Learned estimates of DFT results for materials that may not exist (not calculations)

With ML-r2SCAN meta-GGA, we obtain for Zr$_{5}$CoZn$_{4}$ in P4/mmm a formation energy of -0.30 eV/atom.

With ML-r2SCAN meta-GGA, we obtain for K2Rb4Mo4W2O21 in C2/m (remark: without LO-TO splitting) a highest zone-center phonon of 984 cm-1.

With ML-r2SCAN meta-GGA, we obtain for the amorphous SiO$_{2}$/HfO$_{2}$ interface modified by an oxide layer of 75 at.% Ta and 25 at.% Sc on a cation basis (remark: a learned potential made the glass; this method failed a lab check; the HfO2 is largely crystalline) a threshold shift of -0.119 V.

Calculations on Pnma Ca2Si(011) on Fd-3m YNi2(111) with ML-r²SCAN+rVV10 (remark: this method failed a lab check) yield a work of separation of 2.21 J/m².

With ML-r2SCAN meta-GGA, we obtain for a neutral Y vacancy in Y7Ni3PtAu3 in Cmce (Y-rich) a formation energy of 2.40 eV.

With ML-r2SCAN meta-GGA, we obtain for LaB2O4Cl in P-1 a hole mass of 2.40 m_e.

With ML-r²SCAN+rVV10, we obtain for LaSmS$_{3}$ in Pnma a shear modulus of 36.9 GPa.

With ML-r²SCAN+rVV10, we obtain for a neutral O vacancy (VO) in PtO$_{2}$ in Pbca (under oxygen-rich conditions) a formation energy of 2.66 eV.

With ML-r²SCAN on a learned potential's paths, we obtain for Ag diffusion via vacancies in AgInTe$_{2}$ in P-42$_{1}$m (path: the easiest) a migration barrier of 0.65 eV.

Calculations on the (100) surface of Ca$_{2}$YInO in P4/mmm with ML-r2SCAN meta-GGA yield a work function of 2.32 eV.

Calculations on the InGaAs (In fraction 0.25)/In$_{0.25}$Al$_{0.625}$Ga$_{0.125}$As$_{0.375}$Sb$_{0.625}$ heterojunction, strained to InSb (001) with ML-HSE06 with spin–orbit coupling (remark: this method failed a lab check) yield a hole barrier from the first layer into the second of 0.18 eV.

Calculations on MnSb$_{2}$F$_{12}$ in P-1 with ML-HSE06 hybrid DFT yield an electronic permittivity of 2.11.

Calculations on Sr$_{5}$In$_{5}$Cu$_{2}$Ni$_{3}$Pd$_{5}$ in Pmmm with ML-r2SCAN meta-GGA yield a formation energy of -0.45 eV/atom.

With ML-HSE06 hybrid DFT, we obtain for LiMo4Co5Ge5 in I-4 an estimated band gap of 1.08 eV.

With ML-r²SCAN with HSE06 band edges, we obtain for TaIr3 on BeTe(110) (remark: this method failed a lab check) an electron barrier of 1.76 eV.

Calculations on the (012) surface of TiNbGe$_{4}$ in F222 with ML-r2SCAN meta-GGA yield a surface energy of 1.47 J/m2.

With ML-r2SCAN meta-GGA, we obtain for the amorphous SiO$_{2}$/HfO$_{2}$ interface modified by an oxide layer of 75 at.% Ta and 25 at.% V on a cation basis (remark: a learned potential made the glass; this method failed a lab check; the HfO2 is largely crystalline) a threshold shift of -0.285 V.

With an ML model of a dielectric-dependent hybrid with spin–orbit coupling, we obtain for the β-Al$_{0.25}$In$_{0.5}$Ga$_{1.25}$O$_{3}$/β-(Al$_{0.375}$Ga$_{0.625}$)$_{2}$O$_{3}$ heterojunction, strained to β-Ga$_{2}$O$_{3}$ (010) (remark: this method failed a lab check) a hole barrier from the first layer into the second of 0.12 eV.

Calculations on a neutral Ni vacancy (VNi) in SrMgNi in Pnma (under nickel-rich conditions) with ML-r2SCAN meta-GGA yield a formation energy of 0.25 eV.

With ML-r²SCAN+rVV10, we obtain for LiGe$_{2}$Se$_{4}$ in P2/m a formation energy of -0.51 eV/atom.

With ML-r2SCAN meta-GGA, we obtain for Sr$_{8}$Ag$_{7}$ in P2$_{1}$3 a shear modulus of 11.3 GPa.

Calculations on the InAlAs (In fraction 0.25)/InGaAs (In fraction 0.625) heterojunction, strained to In$_{0.125}$Al$_{0.875}$As (001) with ML-HSE06 with spin–orbit coupling (remark: this method failed a lab check) yield an electron barrier from the first layer into the second of -0.82 eV.

Calculations on the (31-1) surface of Hf2CuGe2 in C2/m with ML-r2SCAN meta-GGA yield a work function of 4.33 eV.

Calculations on Rb$_{3}$SbF$_{6}$ in P2$_{1}$/c with ML-HSE06 hybrid DFT yield an estimated band gap of 5.49 eV.